Predictions of a model fitted to DFT for possibly hypothetical materials (not simulated directly)

compound & space group & theory & result \\
\hline
BaZn$_{5}$O$_{6}$ & C2/m & ML-r2SCAN meta-GGA & hole mass 1.65 m_e \\
Pu2Tl2Cd2Cl10F5 & P4mm & ML-r²SCAN+rVV10 & hole mass 3.5 m_e \\
Sr2GaCrN4 & P-1 & ML-r2SCAN meta-GGA & hole mass 3.5 m_e \\
Cs$_{6}$RaTi$_{4}$NiO$_{13}$ & P4mm & ML-r2SCAN meta-GGA & hole mass 6.3 m_e \\
Ba3Sr3Sn2Br4 & Pm & ML-r²SCAN+rVV10 & hole mass 0.73 m_e \\
Sc$_{2}$SbPS$_{6}$ & P$\bar{1}$ & ML-r²SCAN+rVV10 & hole mass 1.50 m_e \\
GaAs$_{3}$O$_{9}$ & Cc & ML-r2SCAN meta-GGA & hole mass 6.4 m_e \\
Zn$_{3}$AgTeF$_{11}$ & P$\bar{6}$ & ML-r2SCAN meta-GGA & hole mass 11.9 m_e \\
Rb2AgGaBr6 & Fm-3m & ML-r2SCAN meta-GGA & hole mass 0.70 m_e \\
KNaZnS$_{2}$ & C2/c & ML-r²SCAN+rVV10 & hole mass 1.63 m_e \\
C$_{15}$H$_{13}$NO$_{4}$ & P$\bar{1}$ & ML-r2SCAN meta-GGA & hole mass 9.7 m_e \\
Li$_{2}$CrBr$_{4}$ & Pca2$_{1}$ & ML-r²SCAN+U & hole mass 6.4 m_e \\
Sn2VO6 & Pbcn & ML-r²SCAN+U & hole mass 8.4 m_e \\
Ba4LaYNi2O9 & C2/c & ML-r²SCAN, averaged at 300 K, over all directions & mean hole mass 7.9 mₑ \\
K$_{3}$Ca$_{2}$AsO$_{6}$ & C2/m & ML-r2SCAN meta-GGA & hole mass 4.4 m_e \\
C$_{10}$H$_{17}$O$_{2}$PSe & C2 & ML-r²SCAN+rVV10 & hole mass 9.1 m_e \\
RbCu$_{2}$ICl$_{2}$ & Pccn & ML-r²SCAN+rVV10 & hole mass 4.6 m_e \\
Cs2RbPaSe4 & P2/m & ML-r²SCAN+rVV10 & hole mass 1.22 m_e \\
Sn$_{3}$As$_{4}$ & P$\bar{4}$3m & ML-r²SCAN+rVV10 & hole mass 0.43 m_e \\
Sr$_{2}$Ga$_{2}$Se$_{5}$ & P2$_{1}$/m & ML-r2SCAN meta-GGA & hole mass 0.96 m_e \\
CsHgGeSe$_{3}$ & C2/m & ML-r²SCAN+rVV10 & hole mass 1.27 m_e \\
Sr$_{2}$NbMoO$_{6}$ & C2/m & ML-r²SCAN+U & hole mass 2.61 m_e \\
LiIn$_{3}$Si$_{4}$Te$_{9}$Se$_{3}$ & C2/m & ML-r²SCAN+rVV10 & hole mass 1.13 m_e \\
cadmium thioindate & I$\bar{4}$ & ML-r²SCAN+rVV10 & hole mass 1.14 m_e \\
CaMn$_{2}$N$_{2}$ & P$\bar{3}$m1 & ML-r2SCAN meta-GGA & hole mass 1.15 m_e \\
Sc2SiO4Te & Pbcm & ML-r2SCAN meta-GGA & hole mass 0.80 m_e \\
C$_{13}$H$_{9}$BrO$_{4}$ & P$\bar{1}$ & ML-r²SCAN+rVV10 & hole mass 7.0 m_e \\
C$_{20}$H$_{18}$V$_{4}$O$_{4}$ & P$\bar{1}$ & ML-r²SCAN+rVV10 & hole mass 18.7 m_e \\
C$_{7}$H$_{14}$INaO$_{6}$ & C222$_{1}$ & ML-r²SCAN+rVV10 & hole mass 7.9 m_e \\
Ce$_{2}$Br$_{5}$Cl & Pm & ML-r²SCAN+rVV10 & hole mass 31.9 m_e \\
Ca$_{3}$MgSn$_{2}$ & Ibam & ML-r2SCAN meta-GGA & hole mass 0.49 m_e \\
lithium lanthanum double tungstate & I$\bar{4}$ & ML-r2SCAN meta-GGA & hole mass 3.9 m_e \\